Surrogate-model predictions

film of ZrNi3(10-10) on As(0001); surrogate r²SCAN+rVV10; work of separation 2.13 J/m²
film of Ti3InN(100) on TiRu(100); surrogate r²SCAN+rVV10; work of separation 5.9 J/m²
film of YOF(0001) on Sb2Te3(0001); surrogate r²SCAN+rVV10; work of separation 0.25 J/m²
film of SiSe2(100) on RbAgO(101); surrogate r²SCAN+rVV10; work of separation 0.31 J/m²